formula & symmetry & system & theory & result \\
\hline
Lu3Mg2V3Pd4 & P4/mmm & - & ML-r2SCAN & −Re(ε)/Im(ε) at a wavelength of 633 nm 0.18 \\
K2Cr(CO3)(PO4) & P21/m, #11 & - & ML-r²SCAN+U & maximum integrated spin magnetization within an atomic sphere 2.43 Bohr magnetons \\
Ba2MnBiP & P21/m & - & ML-r²SCAN+rVV10 shifted to the HSE06 gap & optical absorption edge at 1 μm⁻¹ (direct transitions only) 1.20 eV \\
orthorhombic Ag2GeO3(010) with a monoclinic TaS3(10-1) overlayer & - & - & ML-r²SCAN+rVV10 & interface dipole Δ -0.68 eV \\
Fe6WO12 & R-3, #148 & - & ML-r2SCAN & estimated hydrostatic deformation potential of the lowest direct gap (dE/d ln V) 0.58 eV \\
ScRu4Au3 & R-3m, #166 & - & ML-r2SCAN & color coordinate L* 84.5 \\
Sc2SbAs & P-4m2, #115 & - & ML-r²SCAN+rVV10 & single-crystal elastic constant C33 138 GPa \\
CaLi2F8 & I422 & at 300 K & ML-r2SCAN & heat-capacity-weighted phonon–phonon linewidth in per cent of frequency 6.46 \\